Estimates for ideal, clean interfaces

compound, method, remark, result
Fm-3m HfB12(111) on Fd-3m Ge(111), ML-estimated r2SCAN+rVV10, this method failed a lab check: work of separation, work of interfacial separation 2.3 J/m²
ζ-Fe2N-type W₂C(010) on cubic ScAl₃(111), ML-estimated r2SCAN+rVV10, -, work of interfacial separation 4.07 J/m²
cubic ScPdSb(110) on orthorhombic La₃TaO₇(001), ML-estimated r2SCAN+rVV10, -, work of interfacial separation 1.45 J/m²
orthorhombic ScGe(111) on B1 CdO(100), ML-estimated r2SCAN+rVV10, this method failed a lab check: work of separation, work of interfacial separation 1.85 J/m²
orthorhombic TiSi(210) on orthorhombic InI(010), ML-estimated r2SCAN+rVV10, this method failed a lab check: work of separation, work of interfacial separation 0.83 J/m²
hexagonal YCu₅(0001) on hexagonal AuSn(0001), ML-estimated r2SCAN+rVV10, -, work of interfacial separation 2.78 J/m²
Pt(111) on an orthorhombic perovskite-structured LaGaO₃(100) substrate, ML-estimated r2SCAN+rVV10, this method failed a lab check: a work of adhesion's change between two substrates, work of separation (WoS) 1.44 J/m²
tetragonal Mo₅Si₃(101) on skutterudite IrAs₃(110), ML-estimated r2SCAN+rVV10, this method failed a lab check: work of separation, work of interfacial separation 3.39 J/m²